A fitted model's guesses for real and hypothetical materials

Ba2Zr6CuSb (C2/m) was studied in ML-r²SCAN, where its lowest of the three principal unscreened plasma energies equals 1.49 eV. Ba6MgPt2W3O18 (I4/mmm) was studied in ML-r²SCAN, where its Young's modulus equals 176 GPa. the zirconium tin selenide ZrSn2Se4 (No. 55) was studied in ML-r2SCAN+rVV10, where its elastic constant C11 equals 26 GPa. the La-Rh-Ag-Al compound LaRhAgAl (No. 216) was studied in ML-r²SCAN, where its fraction of daylight transmitted by a 10-nm-thick film equals 30.8 %.